{"formula": "germanium-antimony-sulfur glass (29 at.% Ge, 22 at.% Sb and 49 at.% S)", "xc": "an ML model of a learned potential", "density ρ [g/cc]": 3.91}